Estimates, from a fitted model

# ML-estimated elastic constant C44 [GPa]; ML-estimated shear modulus [gigapascals]; ML-estimated room-temperature thermal conductivity [W/(m K)]; ML-estimated modulus of compression [GPa]; ML-estimated polycrystalline Young's modulus [GPa]
sodium thallium oxide Na5TlO4 is 29.2 26.2 3.32 53 66
cubic F2S (Fm-3m) is 4.22 6.0 1.81 10.0 15
LiCo0.0385Fe0.0115Mn0.5Ni0.45Se2 is 19.9 14.8 1.78 40.6 38
MgAl12 intermetallic is 32.9 31.2 90 70 90
Hf5In intermetallic is 65 55 15.8 110 140
Sb1.98Y0.02Te3 is 24.9 18.2 1.28 35.6 46
Mg0.91Mn0.09O2H2 is 23.8 35.3 8.4 42.9 80
cubic Sb1.3Te5.7Mo3 (Im-3m) is 32.4 27.1 3.01 47.9 67